Surrogate-model predictions

ML-r²SCAN+rVV10 predicts that fluorite-type PtIn₂(110)/orthorhombic NiGe(001) has a separation work of 1.9 J m-2.
ML-r²SCAN+rVV10 predicts that hexagonal SrPd₅(0001)/orthorhombic perovskite YScO₃(110) (remark: this method failed a lab check: work of separation) has a separation work of 1.6 J m-2.
ML-r²SCAN+rVV10 predicts that monoclinic ZrS₃(001)/rhombohedral RbDyO₂(101̄4) has a separation work of 0.5 J m-2.
ML-r²SCAN+rVV10 predicts that C2/m Ga2O3(100) on P63/mmc BaNiO3(10-10) has a separation work of 0.9 J m-2.
ML-r²SCAN+rVV10 predicts that orthorhombic Y₃Ge₄(001)/β-Li₃Sb(110) (remark: this method failed a lab check: work of separation) has a separation work of 1.1 J m-2.
ML-r²SCAN+rVV10 predicts that I4/mmm Ba3In2O6(001) on R-3m RbHoS2(0001) has a separation work of 0.2 J m-2.
ML-r²SCAN+rVV10 gives face-centered cubic Pt(111)/face-centered cubic Th(100) a separation work of 5.1 J m-2.
ML-r²SCAN+rVV10 predicts that Li(110) on KBr(110) (rock salt structure) (remark: this method failed a lab check: a work of adhesion's change between two substrates) has an ideal work of separation (W_sep) of 0.4 J m-2.
ML-r²SCAN+rVV10 predicts that Fd-3m MgCu2(100) on P42/mmc PtS(101) (remark: this method failed a lab check: work of separation) has a separation work of 2.3 J m-2.
ML-r²SCAN+rVV10 gives tetragonal TaRu(111)/tetragonal CoGa₃(111) a separation work of 4.1 J m-2.
ML-r²SCAN+rVV10 predicts that D03 LaMg₃(111)/cubic Ir(110) has a separation work of 4.5 J m-2.
ML-r²SCAN+rVV10 gives tetragonal WO₃(001)/rhombohedral Sb₂Te₃(0001) a separation work of 0.3 J m-2.